Rough figures, taken from calculations and perturbed at random.

If approximate HSE06 is used for substitutional Sb on the Ge site at the GaAs/Ge(110) interface (1.46×10¹⁴ cm⁻²), the resulting impurity energy at the interface relative to the Ge interior is -0.10 eV.
This section concerns Zr₃Fe deposited on ZnO(0001̄) (remark: this method failed its lab check), whose Schottky barrier to the valence band in approximate r2SCAN with HSE06 band edges is 2.5 eV.
The approximate r2SCAN data give the pair binding energy (> 0 is attractive) for B(Be)• + F(O)• → (B(Be)–F(O))•• for B on Be's site next to F on O's site in wurtzite BeO (P63mc) (remark: B_Be–F_O can rearrange into a lower defect) as about -1.14 eV.
The value we adopt for the approximate HSE06+SOC change in electron Schottky barrier height of C for Si in plane 1 (site 3, with 3 Co and 2 Si as neighbours) at a contact of amorphous Co0.50Si0.50 on Si, sample 4 is about 0.10 eV.
Within the approximate r2SCAN+rVV10 with HSE06 band edges approximation, the barrier height for holes going from the bottom layer to the top layer for a SnS/ZrNI heterobilayer (remark: this method failed a lab check: barrier for holes) takes the value -0.7 eV.
Property: metastable E(3+/2+) - E_VBM; system: a pair made of substitutional Si on the Ga site and the O vacancy (SiGa–VO) in beta-gallium oxide (remark: Si_Ga–v_O(+3) has rearranged away from the named sites); approximate HSE06 value: 3.81 eV.
[approximate r2SCAN] The barrier height for holes going from In₀.₂₅Ga₀.₇₅As to GaAs for the interface of In0.25Ga0.75As on GaAs(001) is 0.23 eV.
The entry for Fd3̄m Si(100) on P4/n SrBr₂(001) records the approximate r2SCAN+rVV10 work of interfacial separation as about 0.4 J m⁻².
[approximate r2SCAN] The impurity energy at the interface relative to the Si interior for the Ge/Si(111) heterostructure with an interfacial Ge or Si atom replaced by C (1.95×10¹⁴ cm⁻²) is about 0.01 eV.
Note that the approximate r2SCAN+rVV10 with HSE06 band edges barrier height for holes going from the film to the substrate for a Pca2₁ HfO₂(100)/P3̄m1 SrZn₂As₂(0001) stack is about -4.37 eV.
As for a pair made of substitutional Zr on the Al site and substitutional Zr on the Al site (ZrAl–ZrAl) in 2H-aluminum nitride, the E(+/0) - E_VBM with approximate HSE06 comes out at 3.7 eV.
With approximate HSE06+SOC, the E_seg relative to the bulk for an amorphous Ti₀.₅₀Si₀.₅₀ contact on Si (wide sample 3) with Se in place of the Si atom at site 6 in the film (adjacent to 7 Ti and 2 Si) is about -1.38 eV.
